Machine-learning estimates, not calculations

ML-estimated HSE06 predicts that Ta on the Al site paired with interstitial Mn in α-Al2O3 has an energy released by the reaction Ta_Al(+2) + Mn_i(+2) → Ta_Al–Mn_i(+4) of -1.35 eV.

estimated HSE06 predicts that the Li_Mo-Ti_Mo complex in bulk 2H-MoS2 has a binding energy of the -2 complex of 0.44 eV.

ML-estimated HSE06 predicts that a complex of Y in place of one Al atom and a Fe interstitial in wurtzite AlN has a binding energy of the pair in charge state +1 of 0.27 eV.

estimated HSE06 predicts that the first-neighbour pair formed by Fe at a site normally held by Sn and Ca substituting for Sn in rutile SnO2 has a pair binding energy at total charge 0 of 1.32 eV.

ML-predicted HSE06 gives the In_Si-N_O complex in Si2N2O [Cmc21] a binding energy for all-neutral constituents of 0.94 eV.

ML-estimated HSE06 predicts that interstitial Cr next to interstitial Si in 4H-SiC has a complex binding energy, Cr_i(+1) + Si_i(+1) → Cr_i–Si_i(+2) of 1.41 eV.

ML-HSE06 predicts that the nearest-neighbour configuration of the P_In substitutional defect and the Zr-on-In substitution in bixbyite In2O3 has a binding energy of the pair in charge state +1 of 0.39 eV.

surrogate HSE06 gives phosphorus substituting for oxygen next to a V_O vacancy in hexagonal La2O3 a binding energy (positive if they attract) (between neutral defects) of 1.97 eV.

ML-predicted HSE06 gives the K-on-Ti substitution next to Sc on the Ti sublattice in anatase TiO2 a binding energy of the -2 complex of 0.14 eV.

estimated HSE06 predicts that Re on Ga's site next to Y on Ga's site in zinc-blende GaP [F-43m] has a pair binding energy (Re_Ga(-1) + Y_Ga(0) → Re_Ga–Y_Ga(-1)) of 0.11 eV.

surrogate HSE06 gives the first-neighbour pair formed by In on the Ga sublattice and Re substituting for Ga in zinc-blende GaAs [F-43m] a binding energy (positive if they attract) (In_Ga(0) + Re_Ga(0) → In_Ga–Re_Ga(0)) of 0.08 eV.

surrogate HSE06 predicts that Hf in place of one Y atom next to interstitial Cl in cubic Y2O3 [Ia-3] has a complex binding energy for total charge +2 of -0.06 eV.